Surrogate-model predictions

compound & symmetry & system & method & remark & result \\
\hline
hexagonal GaN & - & Li_{i}–C_{Ga} & surrogate hybrid DFT (HSE06) & shallow levels aren't counted & (+/0) CTL below the CBM 0.3 eV \\
diamond cubic Si & - & Co_{i}–Mg_{Si} & ML-hybrid DFT (HSE06) & shallow levels aren't counted & (0/-) CTL below the CBM 0.7 eV \\
B1 MgO & - & H_{i}–H_{i} & estimated hybrid DFT (HSE06) & shallow levels aren't counted & (2+/0) CTL below the CBM 2.77 eV \\
α-Al2O3 & R-3c & Si_{Al}–Si_{Al} & ML-estimated hybrid DFT (HSE06) & shallow levels aren't counted & (0/2-) CTL below the CBM 1.21 eV \\
hafnon (HfSiO4) & - & N_{O}–Fe_{Hf} & ML-hybrid DFT (HSE06) & shallow levels aren't counted & (2+/+) CTL below the CBM 5.84 eV \\
4H-SiC & - & H_{i}–Pt_{Si} & surrogate hybrid DFT (HSE06) & shallow levels aren't counted & (0/-) CTL below the CBM 1.19 eV \\
monoclinic HfO2 & - & W_{Hf}–C_{O} & ML-estimated hybrid DFT (HSE06) & shallow levels aren't counted & (8+/6+) CTL below the CBM 4.36 eV \\
cubic Y2O3 & Ia-3 & Sc_{Y}–Nb_{Y} & ML-estimated hybrid DFT (HSE06) & shallow levels aren't counted & (2+/+) CTL below the CBM 2.11 eV \\